Estimates for ideal, clean interfaces

## AuSn(101̄0) (P6₃/mmc)/V₅Si₃(110) (I4/mcm) interface
estimated r2SCAN+rVV10 results
work of separation W_sep: 2.7 J/m^2

## P-43m Cu3NbSe4(100) on F-43m GaAs(100)
estimated r2SCAN+rVV10 results
work of separation W_sep: 1.03 J/m^2